Estimates for ideal, clean interfaces

When a hexagonal MnTe (0001)/rhombohedral KErS2 (10-11) junction is calculated with estimated r2SCAN+rVV10, the work of separation is 0.61 J m-2. We ran estimated r2SCAN+rVV10 on a cubic ZrO2 (110)/orthorhombic BaI2 (100) junction and found that its work of separation is 0.43 J m-2. When a hexagonal Co (10-10)/hexagonal AlB2 (10-11) junction is calculated with estimated r2SCAN+rVV10, the work of separation is 4.24 J m-2. We ran estimated r2SCAN+rVV10 on a hexagonal Zr5Ge3 (10-10)/cubic YNiBi (110) junction (remark: this method failed a lab check: work of separation) and found that its work of separation is 2.59 J m-2. When a L12 Ni3Si (111)/fcc Co (100) junction is calculated with estimated r2SCAN+rVV10, the work of separation is 4.3 J m-2. We ran estimated r2SCAN+rVV10 on an orthorhombic SrCO3 (101)/cubic Bi4Si3O12 (100) junction and found that its work of separation is 0.62 J m-2. We ran estimated r2SCAN+rVV10 on a cubic Sr3SnO (100)/pyrite-type CuS2 (100) junction and found that its work of separation is 2.02 J m-2. We ran estimated r2SCAN+rVV10 on a cubic AlP (111)B/trigonal CaI2 (0001) junction and found that its work of separation is 0.21 J m-2. We ran estimated r2SCAN+rVV10 on the interface between Bi (0001) and IrO2 (101) (rutile structure) (remark: this method has passed no lab check, and failed one on pairs that react) and found that its work of separation is 1.08 J m-2. We ran estimated r2SCAN+rVV10 on the interface between Na (110) and ReB2 (10−10) (rhenium diboride structure) (remark: this method has passed no lab check, and failed one on pairs that react) and found that its work of separation is 1.99 J m-2. When a C15 NdMg2 (110)/cubic InP (110) junction is calculated with estimated r2SCAN+rVV10 (remark: this method failed a lab check: work of separation), the work of separation is 1.98 J m-2. When La(111) on GaN(11−20) (wurtzite structure) is calculated with estimated r2SCAN+rVV10 (remark: this method failed its lab check), the work of separation is 2.55 J m-2. We ran estimated r2SCAN+rVV10 on P63/mmc Hf(10-11) on Pm-3m HoHg(100) and found that its work of separation is 2.93 J m-2. When P63/mcm Zr5Al3C(10-10) on Pnma SrHfO3(001) is calculated with estimated r2SCAN+rVV10 (remark: this method failed a lab check: work of separation), the work of separation is 1.8 J m-2. We ran estimated r2SCAN+rVV10 on an orthorhombic Pd3S (110)/hexagonal MgB2 (10-11) junction and found that its work of separation is 2.68 J m-2. When TiN(001) on RuB2(110) (ruthenium diboride structure) is calculated with estimated r2SCAN+rVV10 (remark: this method has passed no lab check, and failed one on pairs that react), the work of separation is 2.04 J m-2. When a cubic BaNbO3 (100)/hcp Os (10-10) junction is calculated with estimated r2SCAN+rVV10, the work of separation is 2.9 J m-2. We ran estimated r2SCAN+rVV10 on an orthorhombic InOF (011)/cubic CaO (100) junction and found that its work of separation is 0.98 J m-2. We ran estimated r2SCAN+rVV10 on a hexagonal Ti (0001)/rock-salt InTe (100) junction and found that its work of separation is 2.41 J m-2. When Cmcm VB(001) on P-62m SrAs(10-10) is calculated with estimated r2SCAN+rVV10 (remark: this method failed a lab check: work of separation), the work of separation is 2.19 J m-2. When a tetragonal SnO2 (100)/cubic CoAl2O4 (110) junction is calculated with estimated r2SCAN+rVV10, the work of separation is 2.32 J m-2. We ran estimated r2SCAN+rVV10 on R-3m As(0001) on I4/m Zr5Te4(110) and found that its work of separation is 0.62 J m-2. When a CrB-type NiB (010)/cubic GaN (110) junction is calculated with estimated r2SCAN+rVV10 (remark: this method failed a lab check: work of separation), the work of separation is 1.53 J m-2. We ran estimated r2SCAN+rVV10 on P-3m1 Rb2PtC2(11-20) on P63/mmc LiO(0001) and found that its work of separation is 0.94 J m-2. When a cubic MgAl2O4 (111)/trigonal ZrSe2 (0001) junction is calculated with estimated r2SCAN+rVV10, the work of separation is 0.81 J m-2. We ran estimated r2SCAN+rVV10 on the interface between Pt (111) and ZnTiO3 (0001) (ilmenite structure) (remark: this method failed a lab check: a work of adhesion's change between two substrates) and found that its work of separation is 1.18 J m-2. We ran estimated r2SCAN+rVV10 on a fcc Pb (100)/bcc W (100) junction and found that its work of separation is 2.78 J m-2. When a tetragonal FePt (001)/anti-ThCr2Si2-type Gd2BiO2 (001) junction is calculated with estimated r2SCAN+rVV10, the work of separation is 3.59 J m-2. When Pm-3m ScAl3(100) on Ibam SiS2(110) is calculated with estimated r2SCAN+rVV10 (remark: this method failed a lab check: work of separation), the work of separation is 0.47 J m-2. When Pm-3m MgAg(100) on Fd-3m ScNi2(100) is calculated with estimated r2SCAN+rVV10, the work of separation is 3.14 J m-2. We ran estimated r2SCAN+rVV10 on an orthorhombic SrGd2O4 (100)/hexagonal InGaO3 (0001) junction and found that its work of separation is 2.11 J m-2. When P4/mbm RbAlF4(100) on I41/a CaMoO4(101) is calculated with estimated r2SCAN+rVV10, the work of separation is 0.81 J m-2.